| Compound | Symmetry | System | Method | Remark | Result |
|---|---|---|---|---|---|
| SrTb2Se4 | Pnma | - | ML-r2SCAN meta-GGA | - | bulk modulus B 54 GPa |
| YLiS2 | I41md | - | ML-r2SCAN meta-GGA | - | r2SCAN high-frequency relative permittivity 5.39 |
| La2Lu2HfUO11 | Cc | - | ML-r2SCAN+rVV10 | - | electron effective mass 24.6 m0 |
| Na3Ca2SbO6 | Fddd | - | ML-PBE0 | without LO-TO splitting | highest-frequency Γ mode without LO–TO splitting 597 cm⁻¹ |
| FeCoAlB metallic glass (atomic ratio Fe:Co:Al:B = 39:17:12:32) | - | - | ML-r2SCAN meta-GGA | a learned potential made the glass | density ρ 6.58 g/cm³ |
| Ge/InAs0.625P0.375 on Si0.25Ge0.75(001) | - | - | ML-HSE06 + SOC | this method failed a lab check | conduction band offset ΔE_c (positive if lower in the first layer) -0.40 eV |
| 3C-AlN | - | sulfur atom occupying a nitrogen lattice site | ML-HSE06 hybrid DFT | further charges may be stable | (0/+1) donor level above the valence band 4.50 eV |
| junction between NaTaO3 and KNbO3 (substrate: AgNbO3(001)) | - | - | an ML model of a dielectric-dependent hybrid + SOC | this method failed a lab check | conduction band offset ΔE_c (positive if lower in the first layer) -1.15 eV |
| Dy3Zn2Ni10Ge3Ir7 | P4/mmm | - | ML-r2SCAN meta-GGA | - | ω_p 2.70 eV |
| SrS2O5 | C2/c | - | ML-HSE06 hybrid DFT | - | high-frequency dielectric constant 2.60 |
| tetragonal Ni3P(110) on orthorhombic GdAlO3(001) | - | - | ML-r2SCAN+rVV10 | this method failed a lab check | separation work 1.45 J/m^2 |
| Sr2CaSnN | P4/mmm | - | ML-HSE06 hybrid DFT | - | predicted E_gap 0.00 eV |